Approximate values from a learned model for known or invented materials (not calculations).

When Rh in Ru at 650 K is calculated with ML-DFT-r2SCAN, the grain-boundary segregation free energy ΔG_seg is -0.19 eV. We ran ML-DFT-r2SCAN on S solute in Al at 750 K and found that its grain-boundary segregation free energy ΔG_seg is -1.03 eV. We ran ML-DFT-r2SCAN on Tl in Ir at 800 K and found that its grain-boundary segregation free energy ΔG_seg is -1.11 eV. When Y solute in Ni at 800 K is calculated with ML-DFT-r2SCAN, the grain-boundary segregation free energy ΔG_seg is -1.67 eV. We ran ML-DFT-r2SCAN on N solute in Ru at 500 K and found that its grain-boundary segregation free energy ΔG_seg is -1.17 eV. We ran ML-DFT-r2SCAN on Au solute in Pd at 600 K and found that its grain-boundary segregation free energy ΔG_seg is -0.16 eV. When Pd in Al at 900 K is calculated with ML-DFT-r2SCAN, the grain-boundary segregation free energy ΔG_seg is -0.36 eV. When Os in W at 500 K is calculated with ML-DFT-r2SCAN, the grain-boundary segregation free energy ΔG_seg is -1.25 eV.